Machine-learning estimates, not calculations

film of cubic InP(110) on cubic ZnAl$_{2}$O$_{4}$(110) / ML-predicted r2SCAN+rVV10 / W$_{sep}$ 1.14 J m-2
I-4 Ni3P(110) on Fm-3m NdSe(100) / ML-predicted r2SCAN+rVV10 / W$_{sep}$ 2.04 J m-2
film of orthorhombic Pd$_{7}$Se$_{4}$(010) on cubic YSb(100) / ML-predicted r2SCAN+rVV10 / W$_{sep}$ 1.82 J m-2
film of orthorhombic Zr$_{3}$AlN(010) on bcc Mo(100) / ML-predicted r2SCAN+rVV10 / W$_{sep}$ 4.58 J m-2
film of cubic TbHg(110) on PbFCl-type NdSF(001) / ML-predicted r2SCAN+rVV10 (remark: this method failed a lab check: work of separation) / W$_{sep}$ 1.66 J m-2
film of cubic NbO(100) on tetragonal TaP(101) / ML-predicted r2SCAN+rVV10 / W$_{sep}$ 3.68 J m-2
film of monoclinic Nb$_{6}$C$_{5}$(110) on L21 Co$_{2}$FeAl(111) / ML-predicted r2SCAN+rVV10 / W$_{sep}$ 4.45 J m-2
film of perovskite YScO$_{3}$(001) on cubic TlBr(110) / ML-predicted r2SCAN+rVV10 / W$_{sep}$ 0.97 J m-2
film of tetragonal NbP(001) on fcc Pt(100) / ML-predicted r2SCAN+rVV10 / W$_{sep}$ 5.46 J m-2
film of hexagonal TaS$_{2}$(0001) on hexagonal Pt$_{2}$Ge(11$\bar{2}$1) / ML-predicted r2SCAN+rVV10 / W$_{sep}$ 1.13 J m-2
film of orthorhombic YF$_{3}$(010) on chalcopyrite ZnSnSb$_{2}$(110) / ML-predicted r2SCAN+rVV10 / W$_{sep}$ 0.3 J m-2
film of hexagonal Tc(10$\bar{1}$0) on tetragonal BaTe$_{3}$(100) / ML-predicted r2SCAN+rVV10 (remark: this method failed a lab check: work of separation) / W$_{sep}$ 2.39 J m-2
film of hexagonal MoS$_{2}$(0001) on tetragonal SrTiN$_{2}$(001) / ML-predicted r2SCAN+rVV10 / W$_{sep}$ 0.65 J m-2
film of tetragonal Hf$_{2}$Ge(211) on cubic Ir(110) / ML-predicted r2SCAN+rVV10 / W$_{sep}$ 5.05 J m-2
Pmmn CuTe(001) on P213 CoSi(100) / ML-predicted r2SCAN+rVV10 / W$_{sep}$ 0.91 J m-2
film of CrB-type TaB(010) on tetragonal AgAlS$_{2}$(101) / ML-predicted r2SCAN+rVV10 (remark: this method failed a lab check: work of separation) / W$_{sep}$ 2.62 J m-2